# Properties predicted by machine learning for real and hypothetical materials (not calculations)

Q: What does ML-r2SCAN+rVV10 give for cesium copper sulfide (CsCuS4) [P212121, No. 19]?
A: The shear modulus is 11.4 GPa.

Q: What does ML-r2SCAN meta-GGA give for lutetium iodide (LuI3) [R-3c, No. 167]?
A: The shear modulus is 7.8 GPa.

Task: estimate the ML-r2SCAN+rVV10 result for rubidium barium zinc sulfide (Rb2BaZn2S4) [C2/m, No. 12].
Answer: shear modulus 16.6 GPa

Q: What does ML-r2SCAN meta-GGA give for Cd3MgO [Pm-3m]?
A: The shear modulus is 27.3 GPa.

Task: estimate the ML-r2SCAN meta-GGA result for TlTeO4 [Pmc21, No. 26].
Answer: shear modulus 48.5 GPa

Task: estimate the ML-r2SCAN+U result for Fe2AlCrO6 [Pna21].
Answer: shear modulus 90 GPa

Task: estimate the ML-r2SCAN meta-GGA result for Cs2Au5In8 [P3m1].
Answer: shear modulus 14.0 GPa

Q: What does ML-r2SCAN meta-GGA give for Ga24Al2AsN25 [R3, No. 146]?
A: The shear modulus is 109 GPa.

Q: What does ML-r2SCAN meta-GGA give for ZrCu8In3 [P3m1]?
A: The shear modulus is 51 GPa.

Q: What does ML-r2SCAN meta-GGA give for YFe11Al [P4/nmm]?
A: The shear modulus is 59 GPa.

Task: estimate the ML-r2SCAN meta-GGA result for dysprosium hafnium nitride (DyHf4N6) [C2/m, No. 12].
Answer: shear modulus 144 GPa

Q: What does ML-r2SCAN+U give for Hg4Ti4Mg6Te2O23 [P-1, No. 2]?
A: The shear modulus is 47.8 GPa.